Crystal; Space group; Case; Theory; Remark; Transition level above valence band (0/-1) [eV]
CaMg₄S₅; C2/m, #12; Va_Ca; ML-HSE06 hybrid DFT; further charges may be stable; 0.7